Estimates for ideal, clean interfaces

## rock-salt PaAs(100) on rhombohedral Al4C3(0001)
ML-estimated r²SCAN+rVV10 results
remark: this method failed a lab check: work of separation
work of separation: 1 J/m²

## cubic Cs2PbCl6(100) on cubic RbCaF3(100)
ML-estimated r²SCAN+rVV10 results
work of separation: 0.2 J/m²

## P4/mcc NbTe4(111) on P21 Te2O5(10-1)
ML-estimated r²SCAN+rVV10 results
remark: this method failed a lab check: work of separation
work of separation: 0.9 J/m²

## Nb(110) on a valentinite-structured Sb2O3(100) substrate
ML-estimated r²SCAN+rVV10 results
remark: this method failed a lab check: a work of adhesion's change between two substrates
work of separation: 0.8 J/m²